At the ML-r2SCAN level, amorphous N59Si36O5 at 2.838 g/cm³ (remark: a learned potential made the glass) shows a low-frequency dielectric constant of 7.6. At the ML-r2SCAN level, amorphous Mg79Sr21 oxynitride with 17% N (remark: a learned potential made the glass) shows a low-frequency dielectric constant of 11.8.